Surrogate-model predictions

ML-estimated r²SCAN+rVV10 predicts that the Mg(0001)/Ga2O3(0001) (corundum type) interface (remark: this method failed a lab check: a work of adhesion's change between two substrates) has a work of separation (WoS) of 1.86 J/m2.
ML-estimated r²SCAN+rVV10 predicts that a Pd(110) (Fm-3m)/Co(10-10) (P6_3/mmc) junction has a work of interfacial separation of 4.11 J/m2.
ML-estimated r²SCAN+rVV10 gives a Fe(110) (Im-3m)/ZnSe(110) (F-43m) junction (remark: this method failed a lab check: work of separation) a work of interfacial separation of 1.78 J/m2.
ML-estimated r²SCAN+rVV10 gives a RbErO2(10-14) (R-3m)/ThO2(111) (Fm-3m) junction a work of interfacial separation of 0.93 J/m2.